## TiAl(101) coating on HfSi2(101) (C49 type)
ML-r2SCAN+rVV10 results
remark: this method failed a lab check
work of separation: 3.19 J/m²

## Zn(0001) coating on N-terminated Ta2N(0001) (ε-Fe2N type)
ML-r2SCAN+rVV10 results
remark: this method failed a lab check
work of separation: 0.97 J/m²

## Rh(111) on V-ended VB2(0001) (aluminium diboride structure)
ML-r2SCAN+rVV10 results
remark: this method failed a lab check
work of separation: 6.17 J/m²

## Pd(111) coating on TiSi2(001) (C54 structure)
ML-r2SCAN+rVV10 results
remark: this method failed a lab check
work of separation: 4.61 J/m²

## Sr(111) coating on OsO2(101) (rutile type)
ML-r2SCAN+rVV10 results
remark: this method failed a lab check
work of separation: 3.10 J/m²

## CuPd(110) coating on SiC(110) (zinc blende structure)
ML-r2SCAN+rVV10 results
remark: this method failed a lab check
work of separation: 3.21 J/m²

## Cu(001) coating on LiCl(001) (rock salt type)
ML-r2SCAN+rVV10 results
remark: this method failed a lab check
work of separation: 0.41 J/m²

## Ca(111) coating on TiSi2(010) (C49 structure)
ML-r2SCAN+rVV10 results
remark: this method failed a lab check
work of separation: 2.06 J/m²

## Sn(100) coating on Na2O(111) (antifluorite type)
ML-r2SCAN+rVV10 results
remark: this method failed a lab check
work of separation: 0.45 J/m²

## Ir(001) coating on V2C(111) (ζ-Fe2N type)
ML-r2SCAN+rVV10 results
remark: this method failed a lab check
work of separation: 5.10 J/m²

## Ta(110) coating on ZnF2(100) (rutile type)
ML-r2SCAN+rVV10 results
remark: this method failed a lab check
work of separation: 2.18 J/m²

## Tl(0001) coating on Pt2Si(101) (ThH2 type)
ML-r2SCAN+rVV10 results
remark: this method failed a lab check
work of separation: 1.70 J/m²

## Pt(111) coating on Nb-terminated NbB2(0001) (aluminium diboride type)
ML-r2SCAN+rVV10 results
remark: this method failed a lab check
work of separation: 5.97 J/m²

## Zn(0001) coating on AlF3(01−12) (rhombohedral trifluoride type)
ML-r2SCAN+rVV10 results
remark: this method failed a lab check
work of separation: 0.27 J/m²

## Pt(111) coating on TaN-terminated Ta2N(−12−11) (ε-Fe2N type)
ML-r2SCAN+rVV10 results
remark: this method failed a lab check
work of separation: 5.07 J/m²

## TiAl(101) coating on ZrSiO4(101) (zircon type)
ML-r2SCAN+rVV10 results
remark: this method failed a lab check
work of separation: 1.59 J/m²

## Ce(111) coating on TaN(10−11) (ε-TaN structure)
ML-r2SCAN+rVV10 results
remark: this method failed a lab check
work of separation: 3.29 J/m²

## Sb(0001) on W2B(101) (CuAl2 structure)
ML-r2SCAN+rVV10 results
remark: this method failed a lab check
work of separation: 2.23 J/m²

## K(110) on Y2Si2O7(110) (thortveitite structure)
ML-r2SCAN+rVV10 results
remark: this method failed a lab check
work of separation: 0.43 J/m²

## Ag(001) on BaO-ended BaZrO3(001) (cubic perovskite structure)
ML-r2SCAN+rVV10 results
remark: this method failed a lab check
work of separation: 0.64 J/m²

## Ni(001) on InTaO4(010) (wolframite structure)
ML-r2SCAN+rVV10 results
remark: this method failed a lab check
work of separation: 1.84 J/m²

## AgMg(110) coating on La-terminated La2SiO5(010) (X1 oxyorthosilicate type)
ML-r2SCAN+rVV10 results
remark: this method failed a lab check
work of separation: 0.93 J/m²

## Rh(001) coating on WO3(010) (monoclinic tungsten trioxide type)
ML-r2SCAN+rVV10 results
remark: this method failed a lab check
work of separation: 0.92 J/m²

## Cu3Au(111) coating on HfO2(111) (baddeleyite structure)
ML-r2SCAN+rVV10 results
remark: this method failed a lab check
work of separation: 0.90 J/m²

## RuAl(110) on TiO2-ended SrTiO3(001) (cubic perovskite structure)
ML-r2SCAN+rVV10 results
remark: this method failed a lab check
work of separation: 1.71 J/m²

## TiN(001) on Al-ended Nb2AlC(0001) (211 MAX structure)
ML-r2SCAN+rVV10 results
remark: this method failed a lab check
work of separation: 1.79 J/m²

## Os(0001) coating on ZnO(11−20) (wurtzite type)
ML-r2SCAN+rVV10 results
remark: this method failed a lab check
work of separation: 1.80 J/m²

## Pt3Sn(111) coating on LiTaO3(10−10) (lithium niobate type)
ML-r2SCAN+rVV10 results
remark: this method failed a lab check
work of separation: 1.02 J/m²

## Cu3Au(111) coating on Sc2O3(110) (bixbyite type)
ML-r2SCAN+rVV10 results
remark: this method failed a lab check
work of separation: 1.02 J/m²

## In(101) on ZrSi2(001) (C49 structure)
ML-r2SCAN+rVV10 results
remark: this method failed a lab check
work of separation: 1.48 J/m²

## Ru(0001) on TiO2(100) (rutile structure)
ML-r2SCAN+rVV10 results
remark: this method failed a lab check
work of separation: 1.31 J/m²

## Sn(100) on In2O3(110) (bixbyite structure)
ML-r2SCAN+rVV10 results
remark: this method failed a lab check
work of separation: 1.07 J/m²